Surrogate-model predictions

ML-estimated r2SCAN run on 4H-SiC, +3 state of diffusing As interstitials finished: hopping barrier for long-range diffusion = 2.55 eV
estimated HSE06 run on cubic BN, Na_B bound to a nearest-neighbour B vacancy with charge -5 finished: migration barrier = 3.36 eV